{"compound": "In2Pt3Si", "space_group": "#63", "method": "ML-r²SCAN", "interband ε2 (0.75 eV)": 36.5}
{"compound": "NiSi3Te4", "space_group": "#44", "method": "ML-r²SCAN+rVV10", "interband ε2 (0.75 eV)": 22.9}
{"compound": "Al4Mo3Ge2", "space_group": "#5", "method": "ML-r²SCAN", "interband ε2 (0.75 eV)": 21.4}
{"compound": "AlNi2Ca", "space_group": "#59", "method": "ML-r²SCAN", "interband ε2 (0.75 eV)": 32.1}